Predictions of a model fitted to DFT for materials that may not exist

ML-r2SCAN predicts that the dilute limit of Sn doping in Rh (elemental rhodium) has a solution energy referenced to the solute's elemental chemical potential of -0.70 eV.

ML-r2SCAN predicts that the dilute limit of Al doping in body-centered cubic elemental tantalum has a solution energy referenced to the solute's elemental chemical potential of -0.41 eV.

ML-r2SCAN predicts that the dilute limit of Ag doping in Hf (hafnium metal) in P6/mmm has a solution energy referenced to the solute's elemental chemical potential of 0.46 eV.

ML-r2SCAN gives the dilute limit of P doping in W (wolfram) a solution energy referenced to the solute's elemental chemical potential of 1.39 eV.

ML-r2SCAN predicts that the dilute limit of Mn doping in Ru (elemental ruthenium) in P6$_{3}$/mmc has a solution energy referenced to the solute's elemental chemical potential of 0.14 eV.

ML-r2SCAN gives the dilute limit of As doping in Pd (palladium) a solution energy referenced to the solute's elemental chemical potential of -0.95 eV.

ML-r²SCAN+rVV10 gives the dilute limit of Ba doping in Bi (elemental bismuth) in R$\bar{3}$m a solution energy referenced to the solute's elemental chemical potential of -1.31 eV.